Estimates from a network trained on simulations for possibly hypothetical materials (not simulated directly):

ML-r2SCAN+rVV10 predicts that monolayer PtS2/VN(100) has an energy per unit area to separate the interface into unrelaxed slabs of 0.95 J m-2.
ML-r2SCAN+rVV10 gives monolayer MoSi2N4/HfTe2 an energy per unit area to separate the interface into unrelaxed slabs of 0.27 J m-2.
ML-r2SCAN+rVV10 predicts that monolayer PdS2/NbS2 has an energy per unit area to separate the interface into unrelaxed slabs of 0.31 J m-2.
ML-r2SCAN+rVV10 predicts that monolayer α-In2Se3 (octahedral In down) on TaN(110) has an energy per unit area to separate the interface into unrelaxed slabs of 4.54 J m-2.
ML-r2SCAN+rVV10 predicts that monolayer α-In2Se3 (octahedral In down)/1T-TaS2 has an energy per unit area to separate the interface into unrelaxed slabs of 0.26 J m-2.
ML-r2SCAN+rVV10 predicts that monolayer BiOBr/Ni(100) has an energy per unit area to separate the interface into unrelaxed slabs of 0.70 J m-2.
ML-r2SCAN+rVV10 gives monolayer MoSSe (Se side down) on Ti2CCl2 an energy per unit area to separate the interface into unrelaxed slabs of 0.29 J m-2.
ML-r2SCAN+rVV10 gives monolayer SnO on NiSi2(111) an energy per unit area to separate the interface into unrelaxed slabs of 0.86 J m-2.
ML-r2SCAN+rVV10 predicts that monolayer TiS3/Cu3Au(111) has an energy per unit area to separate the interface into unrelaxed slabs of 1.04 J m-2.
ML-r2SCAN+rVV10 gives monolayer MoTe2 on Re(10-10) an energy per unit area to separate the interface into unrelaxed slabs of 1.61 J m-2.
ML-r2SCAN+rVV10 gives monolayer GaSe/Fe(110) an energy per unit area to separate the interface into unrelaxed slabs of 1.07 J m-2.
ML-r2SCAN+rVV10 predicts that monolayer BiOCl/AuIn2(111) has an energy per unit area to separate the interface into unrelaxed slabs of 0.27 J m-2.
ML-r2SCAN+rVV10 predicts that monolayer Bi2Te3/Ru(11-20) has an energy per unit area to separate the interface into unrelaxed slabs of 4.07 J m-2.
ML-r2SCAN+rVV10 predicts that monolayer SnS2/AuIn2(111) has an energy per unit area to separate the interface into unrelaxed slabs of 0.64 J m-2.
ML-r2SCAN+rVV10 gives monolayer GaSe/Ag(100) an energy per unit area to separate the interface into unrelaxed slabs of 0.52 J m-2.
ML-r2SCAN+rVV10 predicts that monolayer MoSSe (S side down)/Zr(0001) has an energy per unit area to separate the interface into unrelaxed slabs of 3.19 J m-2.